Surrogate-model predictions

Formula & Method & Remark & Ideal work of separation [J m-2] \\
\hline
Cu$_{3}$TaSe$_{4}$(110) covered by InGaP$_{2}$(100) [zincblende (110)] & ML-predicted r2SCAN+rVV10 & - & 0.8 \\
Pt$_{2}$Ge$_{3}$(001) covered by PtTe$_{2}$(0001) & ML-predicted r2SCAN+rVV10 & - & 0.8 \\
ScGe(111) covered by Ru$_{2}$Si(001) & ML-predicted r2SCAN+rVV10 & - & 3.2 \\
Im-3m Fe(111) on Pm-3m TiIr3(111) & ML-predicted r2SCAN+rVV10 & - & 4.1 \\
MnF$_{2}$(100) covered by CaGe$_{2}$O$_{5}$(10$\bar{1}$) & ML-predicted r2SCAN+rVV10 & - & 1.1 \\
ThOSe(001) covered by cubic PbTiO$_{3}$(100) & ML-predicted r2SCAN+rVV10 & - & 0.8 \\
SrAs(10$\bar{1}$0) covered by Ga(111) & ML-predicted r2SCAN+rVV10 & this method failed a lab check: work of separation & 1.4 \\
AlN(10$\bar{1}$0) covered by Nb$_{3}$Au(100) & ML-predicted r2SCAN+rVV10 & this method failed a lab check: work of separation & 3.3 \\